{"compound": "amorphous Ti0.7Hf0.3O2 on monolayer MoTe2", "method": "ML-r2SCAN with hybrid band edges", "remark": "a learned potential made the glass; this method failed a lab check", "electron injection barrier [eV]": 0.22}
{"compound": "a-Ga₀.₅Ge₀.₅O₁.₅N₀.₁₇/GaN insulator-semiconductor interface", "method": "ML-r2SCAN with hybrid band edges", "remark": "a learned potential made the glass; this method failed a lab check", "electron injection barrier [eV]": 0.65}
{"compound": "a-Y₀.₇Al₀.₃O₁.₅/Si insulator-semiconductor interface", "method": "ML-r2SCAN with hybrid band edges", "remark": "a learned potential made the glass; this method failed a lab check", "electron injection barrier [eV]": 1.81}
{"compound": "a-In₀.₆Ta₀.₄O₁.₉/InAs insulator-semiconductor interface", "method": "ML-r2SCAN with hybrid band edges", "remark": "a learned potential made the glass; this method failed a lab check", "electron injection barrier [eV]": 1.61}
{"compound": "a-Nb₀.₈Si₀.₂O₂.₄/SiGe insulator-semiconductor interface", "method": "ML-r2SCAN with hybrid band edges", "remark": "a learned potential made the glass; this method failed a lab check", "electron injection barrier [eV]": 0.52}
{"compound": "a-Zn₀.₈Zr₀.₂O₁.₂/4H-SiC insulator-semiconductor interface", "method": "ML-r2SCAN with hybrid band edges", "remark": "a learned potential made the glass; this method failed a lab check", "electron injection barrier [eV]": -1.26}
{"compound": "a-Ho₀.₇Hf₀.₃O₁.₆₅/GaN insulator-semiconductor interface", "method": "ML-r2SCAN with hybrid band edges", "remark": "a learned potential made the glass; this method failed a lab check; 4f levels left out", "electron injection barrier [eV]": 1.54}
{"compound": "a-Sr₀.₈Nb₀.₂O₁.₃/GaN insulator-semiconductor interface", "method": "ML-r2SCAN with hybrid band edges", "remark": "a learned potential made the glass; this method failed a lab check", "electron injection barrier [eV]": 1.41}
{"compound": "a-MgSiO₃/GaN insulator-semiconductor interface", "method": "ML-r2SCAN with hybrid band edges", "remark": "a learned potential made the glass; this method failed a lab check", "electron injection barrier [eV]": 3.03}
{"compound": "amorphous In0.9Zr0.1O1.13N0.28 on GaN", "method": "ML-r2SCAN with hybrid band edges", "remark": "a learned potential made the glass; this method failed a lab check", "electron injection barrier [eV]": -1.42}
{"compound": "a-Ba₀.₇Sc₀.₃O₁.₁₅/GaN insulator-semiconductor interface", "method": "ML-r2SCAN with hybrid band edges", "remark": "a learned potential made the glass; this method failed a lab check", "electron injection barrier [eV]": 1.23}
{"compound": "a-P₀.₆Mg₀.₄O₁.₉/GaN insulator-semiconductor interface", "method": "ML-r2SCAN with hybrid band edges", "remark": "a learned potential made the glass; this method failed a lab check", "electron injection barrier [eV]": 4.14}
{"compound": "a-Ga₂Ti₂S₇/GaN insulator-semiconductor interface", "method": "ML-r2SCAN with hybrid band edges", "remark": "a learned potential made the glass; this method failed a lab check", "electron injection barrier [eV]": 0.84}
{"compound": "a-Si₀.₇Ta₀.₃O₂.₁₅/4H-SiC insulator-semiconductor interface", "method": "ML-r2SCAN with hybrid band edges", "remark": "a learned potential made the glass; this method failed a lab check", "electron injection barrier [eV]": 1.53}
{"compound": "a-In₀.₈Ga₀.₂O₁.₅/monolayer MoSe₂ insulator-semiconductor interface", "method": "ML-r2SCAN with hybrid band edges", "remark": "a learned potential made the glass; this method failed a lab check", "electron injection barrier [eV]": -1.19}
{"compound": "a-Nb₀.₉Hf₀.₁O₂.₄₅/GaP insulator-semiconductor interface", "method": "ML-r2SCAN with hybrid band edges", "remark": "a learned potential made the glass; this method failed a lab check", "electron injection barrier [eV]": 0.13}
{"compound": "a-Y₀.₉Er₀.₁O₁.₅/GaN insulator-semiconductor interface", "method": "ML-r2SCAN with hybrid band edges", "remark": "a learned potential made the glass; this method failed a lab check; 4f levels left out", "electron injection barrier [eV]": 1.32}
{"compound": "a-Pr₀.₉Sc₀.₁O₁.₅/4H-SiC insulator-semiconductor interface", "method": "ML-r2SCAN with hybrid band edges", "remark": "a learned potential made the glass; this method failed a lab check; 4f levels left out", "electron injection barrier [eV]": -0.13}
{"compound": "amorphous Zr0.8Al0.2O1.9 on GaN", "method": "ML-r2SCAN with hybrid band edges", "remark": "a learned potential made the glass; this method failed a lab check", "electron injection barrier [eV]": 1.54}
{"compound": "amorphous Ti0.8Zr0.2O2 on 4H-SiC", "method": "ML-r2SCAN with hybrid band edges", "remark": "a learned potential made the glass; this method failed a lab check", "electron injection barrier [eV]": -0.36}
{"compound": "a-Y₀.₉Nd₀.₁O₁.₅/4H-SiC insulator-semiconductor interface", "method": "ML-r2SCAN with hybrid band edges", "remark": "a learned potential made the glass; this method failed a lab check; 4f levels left out", "electron injection barrier [eV]": -0.17}
{"compound": "amorphous Si0.8Sn0.2O1.8 on 4H-SiC", "method": "ML-r2SCAN with hybrid band edges", "remark": "a learned potential made the glass; this method failed a lab check", "electron injection barrier [eV]": 0.97}
{"compound": "a-Si₀.₇Ta₀.₃O₂.₁₅/SiGe insulator-semiconductor interface", "method": "ML-r2SCAN with hybrid band edges", "remark": "a learned potential made the glass; this method failed a lab check", "electron injection barrier [eV]": 1.95}
{"compound": "amorphous ErLaO3 on GaN", "method": "ML-r2SCAN with hybrid band edges", "remark": "a learned potential made the glass; this method failed a lab check; 4f levels left out", "electron injection barrier [eV]": 1.57}
{"compound": "amorphous Hf0.6Zn0.4O1.6 on GaN", "method": "ML-r2SCAN with hybrid band edges", "remark": "a learned potential made the glass; this method failed a lab check", "electron injection barrier [eV]": 1.27}
{"compound": "a-GaO₁.₀₉N₀.₂₇/Si₃Ge insulator-semiconductor interface", "method": "ML-r2SCAN with hybrid band edges", "remark": "a learned potential made the glass; this method failed a lab check", "electron injection barrier [eV]": -0.48}
{"compound": "amorphous Mg0.9As0.1O1.15 on Si", "method": "ML-r2SCAN with hybrid band edges", "remark": "a learned potential made the glass; this method failed a lab check", "electron injection barrier [eV]": 1.20}
{"compound": "a-Hf₀.₇Ti₀.₃O₂/InP insulator-semiconductor interface", "method": "ML-r2SCAN with hybrid band edges", "remark": "a learned potential made the glass; this method failed a lab check", "electron injection barrier [eV]": 1.96}
{"compound": "a-Ta₂Zr₂O₉/monolayer WSe₂ insulator-semiconductor interface", "method": "ML-r2SCAN with hybrid band edges", "remark": "a learned potential made the glass; this method failed a lab check", "electron injection barrier [eV]": 0.59}
{"compound": "a-AlNbO₄/4H-SiC insulator-semiconductor interface", "method": "ML-r2SCAN with hybrid band edges", "remark": "a learned potential made the glass; this method failed a lab check", "electron injection barrier [eV]": 0.04}
{"compound": "a-Nb₀.₆Ti₀.₄O₂.₃/Si insulator-semiconductor interface", "method": "ML-r2SCAN with hybrid band edges", "remark": "a learned potential made the glass; this method failed a lab check", "electron injection barrier [eV]": 0.17}
{"compound": "a-Hf₀.₈Si₀.₂O₂/monolayer MoTe₂ insulator-semiconductor interface", "method": "ML-r2SCAN with hybrid band edges", "remark": "a learned potential made the glass; this method failed a lab check", "electron injection barrier [eV]": 1.77}